# Values estimated by a neural network for possibly hypothetical materials (not calculations)

compound & symmetry & method & estimated E$_{g}$^dir [eV] \\
\hline
LiBiCl$_{4}$ & P2$_{1}$/c, no. 14 & ML-hybrid DFT (HSE06) & 4.29 \\
Cs$_{6}$Sn$_{5}$I$_{6}$F$_{10}$ & C2/m, no. 12 & ML-hybrid DFT (HSE06) & 2.18 \\
Fr$_{3}$Ag$_{2}$PdF$_{9}$ & P$\bar{3}$m1, no. 164 & ML-DFT (r2SCAN) & 0.36 \\
C$_{24}$H$_{20}$Br$_{2}$La$_{2}$O$_{4}$ & P$\bar{1}$, no. 2 & ML-hybrid DFT (HSE06) & 4.03 \\
Bi5P3S3 & Pmm2 & ML-r2SCAN+rVV10 & 0.47 \\
ordered Cs$_{0.625}$Rb$_{0.375}$I & R$\bar{3}$m, no. 166 & ML-hybrid DFT (HSE06) & 4.94 \\
NaNi(SO4)F & C2/c & ML-hybrid DFT (HSE06) & 5.93 \\
C$_{5}$H$_{15}$NO$_{7}$P$_{2}$ & P$\bar{1}$, no. 2 & ML-r2SCAN+rVV10 & 6.57 \\
Li$_{2}$MnS$_{2}$ & R3m, no. 160 & ML-DFT (r2SCAN) & 2.58 \\
RbNa$_{2}$BO$_{3}$ & Pmmn, no. 59 & ML-hybrid DFT (HSE06) & 4.71 \\
CrSn$_{2}$SbO$_{6}$ & R3, no. 146 & ML-DFT (r2SCAN) & 2.21 \\
La2Mn3O8 & P63mc & ML-hybrid DFT (HSE06) & 2.25 \\
Pb$_{3}$SnO$_{8}$ & P2$_{1}$/c, no. 14 & ML-DFT (r2SCAN) & 0.16 \\
Tl$_{2}$As$_{2}$S$_{6}$ & P1, no. 1 & ML-DFT (r2SCAN) & 1.74 \\
Sr$_{5}$P$_{2}$O$_{2}$ & Ima2, no. 46 & ML-r2SCAN+rVV10 & 1.73 \\
Mn$_{2}$Ga$_{2}$SiHgIr$_{3}$S$_{12}$ & Imma, no. 74 & ML-hybrid DFT (HSE06) & 1.43 \\
Ca2ZnSnF8 & P2/m & ML-hybrid DFT (HSE06) & 4.78 \\
Ce$_{2}$MgO$_{2}$S$_{2}$ & C2/m, no. 12 & ML-hybrid DFT (HSE06) & 2.63 \\
KNaCeF6 & P-3 & ML-hybrid DFT (HSE06) & 4.82 \\
C$_{26}$H$_{32}$N$_{6}$BO$_{8}$ & P$\bar{1}$, no. 2 & ML-r2SCAN+rVV10 & 1.83 \\
Ag$_{5}$In$_{3}$O$_{8}$ & P$\bar{1}$, no. 2 & ML-hybrid DFT (HSE06) & 1.09 \\
Fr$_{2}$KScAt$_{6}$ & Fm$\bar{3}$m, no. 225 & ML-r2SCAN+rVV10 & 2.44 \\
CuTa2I12 & P-1 & ML-r2SCAN+rVV10 & 0.42 \\
GeO(OH) & P2$_{1}$/c, no. 14 & ML-hybrid DFT (HSE06) & 5.03 \\